Estimated by a model fitted to DFT

Calculations on the fluorite-structured CdF₂(111)/Al(001) interface with ML-r²SCAN+rVV10 (remark: this method failed a lab check: a work of adhesion's change between two substrates) yield a work of interfacial separation per unit area of 1 J/m^2.

Calculations on Ga₂AsP(100) [zincblende (110)] with a Ca(110) overlayer with ML-r²SCAN+rVV10 (remark: this method failed a lab check: work of separation) yield an interface separation energy of 2.3 J/m^2.

Calculations on Au(100) with a VB₂(101̄1) overlayer with ML-r²SCAN+rVV10 yield an interface separation energy of 2.5 J/m^2.

With ML-r²SCAN+rVV10, we obtain for MgTiO₃(011̄2) with a Bi(011̄2) overlayer (remark: this method failed a lab check: work of separation) an interface separation energy of 0.4 J/m^2.